Estimates, from a fitted model

For each compound: ML-estimated band-gap energy [electron volts]; ML-estimated bulk modulus B [gigapascals]
barium nickel tungsten sulfide Ba2NiWS6, 0.91, 55
Cu3GeS0.63Se3.37, 0.93, 72
thallium rubidium bromide Tl0.92Rb0.08Br, 2.88, 19.3
barium cadmium selenide Ba3CdSe4, 2.68, 41.5
Cd0.2Zn0.8In2S4, 2.59, 66
Zn3Se2S, 2.87, 70
RbTl(SO3)2, 4.85, 20.4
CFNaO3Sr, 6.38, 55